Approximate values from a learned model for real and hypothetical materials

[ML-r2SCAN + spin-orbit coupling] Ba5SrTe6 (C2/m): conduction band spin splitting parameter α_c = 0.0000 eV Å
[ML-r2SCAN+U] Li2ReF6 (P42/mnm): electron eff. mass (ab plane) = 20.5 m_e
[ML-r2SCAN+rVV10] C10H7OS (P-1): elastic modulus c66 = 6.8 GPa
[ML-r2SCAN+rVV10] Ti0.75Al0.25O1.458N0.278 glass (remark: a learned potential made the glass): mean cation coordination number = 5.26
[ML-r2SCAN+rVV10] PbSnTe2 (Cmcm): minimum plasma frequency = 0.63 eV
[ML-r²SCAN] SmAlO3 (samarium aluminate) (R-3c): splitting of the top two valence bands = 0.039 eV
[ML-r²SCAN] BaSrHfZrO6 (P21): Debye temperature θ_D = 497 K
[ML-r²SCAN] Sr2O3 (Fdd2): vibrational Helmholtz energy A_vib at 100 K = 45.3 meV atom⁻¹
[ML-HSE] Ca2AuO3 (Cmcm): estimated smallest same-k valence-to-conduction gap with SOC = 2.97 eV
[ML-r²SCAN] Ru3IrTe8 (P2/m): E_coh (SOC) = 3.80 eV/atom
[ML-r2SCAN+U] ScFe3O5 (Cmcm), at 300 K: isochoric heat capacity per unit volume = 3.16 MJ/(m³ K)
[ML-r²SCAN] CaYPt3 (Cmcm): ρλ figure of merit along the worst transport axis = 33.1 ×10⁻¹⁶ Ω m²